Surrogate-model predictions

## NbSb₂ (10-1) grown on MnIr (101)
ML-estimated r²SCAN+rVV10 results
separation work: 2.2 J m⁻²

## Fm-3m InTe(100) on F-43m GaP(100)
ML-estimated r²SCAN+rVV10 results
remark: this method failed a lab check: work of separation
separation work: 0.9 J m⁻²

## ZnSb₂O₆ (101) grown on NaTlO₂ (10-14)
ML-estimated r²SCAN+rVV10 results
separation work: 0.7 J m⁻²

## Th (111) grown on Mg (0001)
ML-estimated r²SCAN+rVV10 results
separation work: 1.7 J m⁻²

## SrTiO₃ (110) grown on LaFeO₃ (100)
ML-estimated r²SCAN+rVV10 results
separation work: 2.9 J m⁻²

## Cu (100) grown on Ta₂Si (112)
ML-estimated r²SCAN+rVV10 results
separation work: 3.7 J m⁻²

## Ti₅Si₃ (10-10) grown on SiC (110) (F-43m)
ML-estimated r²SCAN+rVV10 results
remark: this method failed a lab check: work of separation
separation work: 4.4 J m⁻²

## P213 CoSi(111) on Fm-3m Co2MnAl(111)
ML-estimated r²SCAN+rVV10 results
separation work: 4.6 J m⁻²

## Ti₂O₃ (0001) grown on BaF₂ (111)
ML-estimated r²SCAN+rVV10 results
remark: this method failed a lab check: work of separation
separation work: 1 J m⁻²

## TiO₂ (101) (I4₁/amd) grown on CuCl (110)
ML-estimated r²SCAN+rVV10 results
separation work: 0.7 J m⁻²

## KMgF₃ (110) grown on ScAlN₂ (010) [wurtzite (10-10)]
ML-estimated r²SCAN+rVV10 results
separation work: 1.2 J m⁻²

## SiTe₂ (0001) grown on Nb₃Pt (111)
ML-estimated r²SCAN+rVV10 results
separation work: 3.3 J m⁻²